Surrogate-model predictions.

[ML-HSE06] MgAl2Ge2O6 (P-31m) (remark: without LO-TO splitting): top zone-centre optical mode = 881 cm⁻¹
[ML-r2SCAN] SrHfSnS5 (Pbam) (remark: without LO-TO splitting): top zone-centre optical mode = 373 cm⁻¹